Estimates, from a fitted model

Under ambient conditions, InSb0.96As0.04 has an ML-estimated fundamental gap of 0.26 electronvolts.

Typical ML-estimated energy gap of K0.05Li4.95AlO4: 7.10 eV

This thesis concerns K0.51Rb0.49SrCO3F, which has an ML-estimated band gap of 6.0 eV.

Recall: the ML-estimated band gap of SbPRu is 0.67 electron-volts.

CoBi0.16Cr1.84O4 (space group Fd-3m, no. 227): ML-estimated band gap = 2.70 eV

Bear in mind that Rb9La0.13Bi12.87S24 has an ML-estimated band gap of 1.2 eV.

The ML-estimated bandgap of Zn4.6GaSn1.4O8 is 3.21 eV.

Typical ML-estimated energy gap of Zr0.21Ti0.79S3: 1.17 electronvolts

- Cr2V2O7 (C2/c, no. 15): ML-estimated band gap ~ 1.3 electron-volts

The ML-estimated bandgap of FeBr is 2.92 eV at ambient temperature.

Na3CrBrO4    ML-estimated forbidden gap    2.7 eV

Short answer: ML-estimated band gap of Ag1.2Ba6Ge5.8S16 is 2.9 electron volts.

The ML-estimated band gap E_g of Ca2LaH7Pd is roughly 0.75 eV.

Meanwhile, the ML-estimated band gap of La0.01Gd1.99Ge2O7 is 5.35 eV.

Ba2Bi2O2Te3 displays an ML-estimated band gap of 1.17 eV.

Here we consider Ba3Sc2Cd6As8, which has an ML-estimated forbidden gap of 0.46 electronvolts.